Learned estimates of DFT results for possibly hypothetical materials.

We ran ML-DFT (r2SCAN) on amorphous Ti90Ni10 oxynitride with 35% N (remark: a learned potential made the glass) and found that its low-frequency dielectric constant is 34.5.